1. In<sub>2</sub>Ga<sub>4</sub>O<sub>9</sub> (P-3c1): an ML model of an optimally tuned hybrid with spin-orbit coupling estimated electronic band gap 4.4 eV
2. Fm-3m CdO(100) on R-3c InF3(0001): ML-r2SCAN+rVV10 with HSE06 band edges valence band lineup (film measured from the substrate) 3.9 eV
3. BiSbO<sub>3</sub> (Pnma): ML-DD-RSH-CAM with spin-orbit coupling estimated electronic band gap 3.6 eV
4. TiSe/GaP(110) metal-semiconductor junction: ML-r2SCAN with HSE06 band edges (remark: this method failed a lab check) Schottky barrier height for electrons 1.2 eV
5. titanium silicon oxide glass (Si/(Ti+Si) = 0.45): ML-r2SCAN+rVV10 (remark: a learned potential made the glass) Young's modulus 77 GPa
6. Ba<sub>2</sub>NF(10-14) contacted by Ir(100): ML-r2SCAN+rVV10 with HSE06 band edges (remark: this method failed a lab check) Schottky barrier height for electrons 0.8 eV
7. amorphous Ge85Al15 oxide: ML-r2SCAN meta-GGA (remark: a learned potential made the glass) formation energy E<sub>f</sub> -2.2 eV atom⁻¹
8. MgNiIr<sub>2</sub> (C2/m), (11-1) slab: ML-r2SCAN meta-GGA vacuum work function 4.3 eV